monoclinic CaAu₂Cr₄O₁₆ (space group C2/m, #12)
functional: ML-r2SCAN and HSE06
static permittivity: 6.8

rhombohedral elemental antimony (space group R3̄m, #166), dilute Ba solute
functional: ML-r2SCAN+rVV10
heat of solution from its element: -1.11 eV

InTlAs2 (space group I-42d), (110) surface, from the bulk band edges
functional: ML-DFT-HSE06
ionization energy: 5.03 eV

hexagonal C(0001) on YScO₃(001)
functional: ML-r2SCAN+rVV10 with HSE06 band edges
remark: this method failed a lab check
electron barrier: 4.51 eV

triclinic BiIn₃Mg₂ (space group P1̄, #2)
functional: ML-DFT-r2SCAN
phonon-limited resistivity at 300 K: 28.3 μΩ cm

amorphous Ni₅₀Zr₈Si₃₆P₆ (at.%)
functional: ML-DFT-r2SCAN
remark: a learned potential made the glass; the modulus is about 15% above a fully relaxed glass's
Young's modulus: 150 GPa

amorphous Ge₅Sb₁₇Se₇₈ (at.%)
functional: ML-r2SCAN with HSE06's shift
remark: a learned potential made the glass; this method failed a lab check
estimated Tauc gap: 1.33 eV

hexagonal molybdenum(IV) telluride (space group P6̄m2, #187), Y_Mo center
functional: ML-r2SCAN+rVV10 with HSE06 band edges
remark: further charges may be stable
transition level above valence band (0/-1): 0.40 eV

In₀.₅Ga₀.₅P/ZnSe₀.₈₇₅Te₀.₁₂₅ interface, strained to In₀.₇₅Al₀.₂₅As (001)
functional: ML-HSE06 + spin-orbit coupling
remark: this method failed a lab check
hole barrier from the first layer into the second: 0.26 eV

amorphous (HfO₂)₀.₄₁₈(TiO₂)₀.₃₇₄(P₂O₅)₀.₀₉₉(ZrO₂)₀.₁₁
functional: ML-r2SCAN+rVV10
remark: a learned potential made the glass
density: 5.76 g/cm³

cubic TaScBa₂O₆ (space group Fm3̄m, #225), N_O center
functional: ML-DFT-HSE06
remark: further charges may be stable
transition level above valence band (0/-1): 1.79 eV

amorphous As40Si10Se37S13
functional: ML-r2SCAN+D3
remark: a learned potential made the glass
formation energy: -0.13 eV/atom